Surrogate-model predictions

{"compound": "anti-Ruddlesden–Popper Ca4Bi2O(001) on a cubic SiC2N4(100) substrate", "method": "ML-estimated r²SCAN+rVV10", "work of separation (WoS) [J m-2]": 0.83}
{"compound": "RuAl(110) coating on NiSi(210)", "method": "ML-estimated r²SCAN+rVV10", "remark": "this method has passed no lab check, and failed one on pairs that react", "interfacial cleavage energy [J m-2]": 3.74}
{"compound": "AlB2-type YbSi2(11-20) on a hexagonal WC(10-10) substrate", "method": "ML-estimated r²SCAN+rVV10", "work of separation (WoS) [J m-2]": 2.81}
{"compound": "CuAu(101) coating on Mo-terminated Mo3Si(110)", "method": "ML-estimated r²SCAN+rVV10", "remark": "this method has passed no lab check, and failed one on pairs that react", "interfacial cleavage energy [J m-2]": 3.42}
{"compound": "orthorhombic SrSnO3(010) on a rhombohedral NaLuS2(10-14) substrate", "method": "ML-estimated r²SCAN+rVV10", "work of separation (WoS) [J m-2]": 1.93}
{"compound": "cubic Co2MnSi(111) on a tetragonal CuInSe2(101) substrate", "method": "ML-estimated r²SCAN+rVV10", "remark": "this method failed a lab check: work of separation", "work of separation (WoS) [J m-2]": 2.3}
{"compound": "orthorhombic Pd3Te2(021) on a hexagonal Ti(10-11) substrate", "method": "ML-estimated r²SCAN+rVV10", "work of separation (WoS) [J m-2]": 3.71}
{"compound": "rhombohedral Ba2NF(0001) on a rhombohedral NaHoS2(0001) substrate", "method": "ML-estimated r²SCAN+rVV10", "work of separation (WoS) [J m-2]": 0.54}